Surrogate-model predictions for possibly hypothetical materials (not simulated directly):

Ti3SiC2–AlGaSb2(110) interface by ML-r2SCAN meta-GGA -> interface energy -0.2 J/m²
Ba2Co9O14 (space group R-3, #148) by ML-r2SCAN+U, with HSE06's ε∞ -> static dielectric constant 13
Ge4Tl2O (space group C2/m, #12), (001) surface by ML-r2SCAN meta-GGA -> work function 3.9 eV
Sc4PdIr2Au (space group R-3m) by ML-r2SCAN meta-GGA -> plasma frequency 5.2 eV
Sc7Pt2Te2 (space group I213) by ML-r2SCAN meta-GGA -> plasma frequency 1.5 eV
CaSiO3 (space group P-1, #2), silicon monovacancy, at the chemical potential limit most favorable to the defect by ML-r2SCAN with HSE06 band edges (remark: further charges may be stable) -> formation energy with Fermi level in mid gap 4.2 eV
Y2CuO4 (space group I4/mmm, #139) by ML-r2SCAN meta-GGA -> hole mass 0.6 m_e
Ba0.5Pb0.5HfO3/BaSnO3 interface, pseudomorphic on BiIn0.75Lu0.25O3(001) by an ML model of a dielectric-dependent hybrid with spin–orbit coupling (remark: this method failed a lab check) -> electron barrier from the first layer into the second -2.2 eV
Ba3Po2Se (space group P-3m1, #164), (01-14) surface by ML-r2SCAN+rVV10 -> surface energy 0.4 J/m²
SrCuCl4 (space group Cmc2_1, #36) by ML-HSE06 hybrid DFT -> electronic permittivity 3.4
a-SiO2/a-HfO2 heterostructure with a ternary oxide interlayer of 50 cation% Dy and 50 cation% Tm by ML-r2SCAN meta-GGA (remark: a learned potential made the glass; this method failed a lab check; the HfO2 is largely crystalline) -> threshold shift -0.32 V
CoGa2O4 (space group P4_122, #91) by ML-r2SCAN+U -> mean electron effective mass 0.3 electron masses